Estimates from a network trained on simulations:

Calculations on Ga at the Se position in monoclinic Ca6SeS5 (space group C2/m) with ML-r2SCAN+rVV10 with HSE06 band edges (remark: further charges may be stable) yield a transition level above valence band (+1/0) of 1.45 eV. With ML-r2SCAN with HSE06 band edges, we obtain for a C-site vacancy in monoclinic SrC2 (space group P2) (remark: further charges may be stable) a transition level above valence band (+1/0) of 1.27 eV. With ML-HSE06, we obtain for La on Ca's site in Ca2ScSbO6 (space group P21/c) (remark: further charges may be stable) a transition level above valence band (+1/0) of 5.28 eV. Calculations on Mg on La's site in LaAs3O9 (space group C2/m) with ML-DD-RSH-CAM (remark: further charges may be stable) yield a transition level above valence band (+1/0) of 1.58 eV.